Compound; Method; Remark; Threshold voltage shift ΔVth [V]
amorphous SiO2/HfO2 gate stack with 3.6×10¹⁴ cations/cm² in its GeO_x dipole layer; ML-DFT-r2SCAN; "a learned potential made the glass; this method failed a lab check; the HfO2 is largely crystalline"; -0.060
SiO2/HfO2 (amorphous, oxide dipole layer with Ca/Pm = 75/25); ML-DFT-r2SCAN; "a learned potential made the glass; this method failed a lab check; the HfO2 is largely crystalline"; -0.805